A fitted model's guesses for real and hypothetical materials (not calculations).

crystal, functional, remark, barrier height ΦBn [eV]
1L-SnO in contact with Ti3C2Cl2, ML-r2SCAN+rVV10 with HSE06 band edges, this method failed a lab check, 2.50
1L-PtTe2 in contact with Cd (10-10), ML-r2SCAN+rVV10 with HSE06 band edges, this method failed a lab check, 0.66